Q: What does ML-r²SCAN give for a-SiO₂/(Nd,W)Ox/a-HfO₂ (Nd:W = 50:50 in the interlayer) (remark: a learned potential made the glass; this method failed a lab check; the HfO2 is largely crystalline)?
A: The ΔVt is -0.35 V.

Q: What does ML-r²SCAN give for amorphous S33Al15Se52 (remark: a learned potential made the glass)?
A: The low-frequency dielectric constant is 8.

Task: estimate the ML-r²SCAN with HSE06 band edges result for the point defect V_{Co} in CoGeTe (No. 61) (remark: further charges may be stable).
Answer: (0/1+) charge transition level above the VBM 0.4 eV

Q: What does ML-r²SCAN+rVV10 give for a-La₀.₅₁Y₀.₂₆Zr₀.₂₃O₁.₆₁₅ (remark: a learned potential made the glass)?
A: The energy of formation is -3.7 eV/atom.

Q: What does ML-HSE06 give for the (010) Ga₁₄ScAs₃Se₂₅ surface (No. 31) (from the bulk band edges)?
A: The IP is 6.0 eV.

Task: estimate the ML-r²SCAN result for La9Ag3As6Ru10 (P21/m).
Answer: estimated band gap 0.0 eV

Task: estimate the ML-r²SCAN result for Al₄BeP₄Se (No. 31) (remark: without LO-TO splitting).
Answer: highest Γ-point phonon frequency 545 1/cm

Task: estimate the ML-r²SCAN+rVV10 with HSE06 band edges result for Im-3m Na(110) on I41/amd TiO2(112) (remark: this method failed a lab check).
Answer: n-type barrier height 0.1 eV

Task: estimate the ML-r²SCAN with HSE06 band edges result for W on Sb's site in ScSbO4 (C2/c) (in the growth that favours it most) (remark: further charges may be stable).
Answer: defect formation energy E^f for a mid-gap Fermi level -0.2 eV

Task: estimate the ML-r²SCAN result for the a-HfO₂/crystalline Mo₃AlN₄ interface (remark: a learned potential made the glass; this method failed a lab check).
Answer: effective metal work function 3.8 eV

Task: estimate the ML-r²SCAN result for WTl₄O₅ (No. 79) (remark: without LO-TO splitting).
Answer: highest Γ-point phonon frequency 760 1/cm

Q: What does ML-r²SCAN+rVV10 with HSE06 band edges give for Ce(001) on an orthorhombic perovskite-structured SrHfO₃(001) substrate?
A: The n-type barrier height is 1.0 eV.

Q: What does ML-r²SCAN+rVV10 give for the (100) surface of Ga3N2O2F11 (C2/c)?
A: The IP is 8.2 eV.

Task: estimate the ML-r²SCAN with HSE06 band edges result for the point defect Mg_{Cu} in HgCuAgSiSe₄ (No. 82) (remark: further charges may be stable).
Answer: (0/1+) charge transition level above the VBM 0.8 eV

Task: estimate the ML-r²SCAN+U result for CuMn₂P₃S₁₂ (No. 2) (calculated at 300 K).
Answer: lattice contribution to thermal conductivity in the isotopically pure limit 1.8 W m⁻¹ K⁻¹

Q: What does ML-HSE06 + SOC give for the Ge/Si₀.₈₇₅Ge₀.₀₆₂₅Sn₀.₀₆₂₅ heterojunction, coherently strained to (001)-oriented Si₀.₈₇₅Sn₀.₁₂₅ (remark: this method failed a lab check)?
A: The conduction-band edge of Si₀.₈₇₅Ge₀.₀₆₂₅Sn₀.₀₆₂₅ above that of Ge is -0.5 eV.

Task: estimate the ML-r²SCAN+rVV10 result for ordered Mg₀.₅Cd₀.₅SiAs₂ (No. 82).
Answer: directionally averaged lattice thermal conductivity κl at room temperature for a monoisotopic composition (Peierls–Boltzmann equation, r2SCAN) 10 W m⁻¹ K⁻¹

Task: estimate the ML-r²SCAN+rVV10 result for a-Ge₀.₁Si₀.₂₉Te₀.₃₄Se₀.₂₇ (remark: a learned potential made the glass).
Answer: Young modulus 18 GPa

Q: What does ML-HSE06 + SOC give for the MgS₁₋ₓSeₓ (x = 0.375)/MgS₁₋ₓSeₓ (x = 0.1875) heterojunction, coherently strained to (001)-oriented GaAs (remark: this method failed a lab check)?
A: The conduction-band edge of MgS₀.₈₁₂₅Se₀.₁₈₇₅ above that of MgS₀.₆₂₅Se₀.₃₇₅ is 0.0 eV.

Q: What does ML-r²SCAN give for Sc₈NbSi₂Ni₆ (No. 139)?
A: The ρ(300 K) is 53 micro-ohm cm.

Q: What does ML-HSE06 + SOC give for the Zn₀.₃₁₂₅Cd₀.₂₅Mg₀.₄₃₇₅Se/Hg₀.₆₂₅Mg₀.₃₇₅Se₀.₇₅Te₀.₂₅ heterojunction, coherently strained to (001)-oriented GaSb (remark: this method failed a lab check)?
A: The valence-band edge of Zn₀.₃₁₂₅Cd₀.₂₅Mg₀.₄₃₇₅Se above that of Hg₀.₆₂₅Mg₀.₃₇₅Se₀.₇₅Te₀.₂₅ is -0.6 eV.

Q: What does ML-r²SCAN give for Ga2TaSbO8 (Cmmm)?
A: The incompressibility is 219 GPa.

Task: estimate the ML-r²SCAN result for FrOH·H2O (Amm2).
Answer: estimated band gap 4.4 eV

Q: What does ML-r²SCAN+rVV10 give for Ag₃NaRb₁₂Te₈ (No. 15)?
A: The average electron effective mass is 0.3 m_0.

Task: estimate the ML-r²SCAN+rVV10 with HSE06 band edges result for P63/mmc MoSe2(0001) on P2/c ScTaO4(110).
Answer: valence-band edge of MoSe₂ above that of ScTaO₄ 2.6 eV

Task: estimate the ML-r²SCAN result for RuCo₃La₂ (No. 166).
Answer: ρ(300 K) 53 micro-ohm cm

Task: estimate the ML-r²SCAN+U result for W₄Bi₁₁GaTe₄O₄₂ (No. 1).
Answer: estimated band gap 2.4 eV

Q: What does ML-r²SCAN+rVV10 give for TiN(001) on a B-terminated CuAl2-structured Ta₂B(001) substrate (remark: this method failed a lab check)?
A: The ideal work of separation (W_sep) is 2.7 J/m².

Task: estimate the ML-r²SCAN+rVV10 result for the (101̄1) ErTlSe₂ surface (No. 166) (from the bulk band edges) (remark: 4f levels left out).
Answer: IP 4.5 eV

Q: What does ML-r²SCAN+rVV10 give for a-Ba₀.₈₁Ti₀.₁₉O₁.₁₉ (remark: a learned potential made the glass)?
A: The Young modulus is 42 GPa.

Q: What does ML-r²SCAN+rVV10 give for the (112) BiOSe surface (No. 139) (from the bulk band edges)?
A: The IP is 4.8 eV.

Task: estimate the ML-r²SCAN result for the YNi/ZnS(001) interface.
Answer: interface energy per unit area -1.8 J/m²